Estimates, from a fitted model

ML-estimated volume per atom [Å³]
Au<sub>2</sub>TiP<sub>2</sub> is 16.8
NbTi<sub>2</sub>S<sub>6</sub> is 19.2
CaB5BrO11 is 12.9
TmB2Rh3 is 12.8
Fe<sub>4</sub>PrLi<sub>3</sub>O<sub>12</sub> is 9.7
NH<sub>7</sub>SrC<sub>3</sub>O<sub>2</sub>I<sub>2</sub> is 14.9
InNaCl<sub>4</sub> is 27
Ga<sub>3</sub>Sc<sub>2</sub>Dy<sub>3</sub>O<sub>12</sub> is 12.4